Estimates for ideal, clean interfaces

| compound | method | ideal work of separation [J m-2] |
|---|---|---|
| Hf2N2S (01-11) (P-3m1) deposited on Cu2CdGeTe4 (110) (I-42m) | surrogate r2SCAN+rVV10 | 0.7 |
| Fd-3m Ge(111) on Pm-3m KZnF3(100) | surrogate r2SCAN+rVV10 | 0.7 |